Learned estimates of DFT results for real and hypothetical materials (not calculations):

When Si0.1875Ge0.8125/Si0.59375Ge0.40625 on Ge(110) is calculated with ML-HSE06 + spin-orbit coupling (remark: this method failed a lab check), the electron barrier from the first layer into the second is -0.21 eV.

When Ag1 Lu3 Te6 (P3m1, no. 156) is calculated with an ML model of an optimally tuned hybrid with spin-orbit coupling, the predicted band gap is 0.88 eV.

We ran ML-r²SCAN on Cr1 Pd2 Se4 (P4_122, no. 91) and found that its formation energy is -0.47 eV per atom.

When orthorhombic Ir2Si(100) on a rhombohedral RbTmO2(10-11) substrate is calculated with ML-r²SCAN+rVV10 with HSE06 band edges (remark: this method failed a lab check; 4f levels left out), the electron barrier is 1.79 eV.

When monoclinic TaAs2(100) on a cubic CdTe(110) substrate is calculated with ML-r²SCAN+rVV10 with HSE06 band edges (remark: this method failed a lab check), the electron barrier is 0.27 eV.

When a-Te57Ge32As11 is calculated with ML-r²SCAN+D3 (remark: a learned potential made the glass), the formation energy is 0.07 eV/atom.

When a-Si0.83Ti0.09Y0.08O1.17N0.53 is calculated with ML-r²SCAN (remark: a learned potential made the glass), the formation energy is -2.34 eV/atom.

When YInO3/PbZr0.75Sn0.25O3 on PbHfO3(001) is calculated with an ML model of a dielectric-dependent hybrid + spin-orbit coupling (remark: this method failed a lab check), the electron barrier from the first layer into the second is -0.69 eV.

We ran ML-r²SCAN on amorphous Te38Al36Zr26 oxide (remark: a learned potential made the glass) and found that its static dielectric constant is 14.7.

When the interface of SrTi0.5Zr0.5O3 with KNbO3 (substrate: PbZr0.5Hf0.5O3(001)) is calculated with an ML model of a dielectric-dependent hybrid + spin-orbit coupling (remark: this method failed a lab check), the hole barrier from the first layer into the second is -0.37 eV.

We ran ML-r²SCAN on S1 Sc1 Se1 (C2/m, no. 12) (evaluated at temperature T = 300 K) and found that its isotopically pure lattice thermal conductivity is 5.8 W/(m K).

We ran ML-r²SCAN on N2 Rh4 Tm1 (P4_2/mnm, no. 136) and found that its phonon-limited resistivity at 300 K is 41.3 μΩ cm.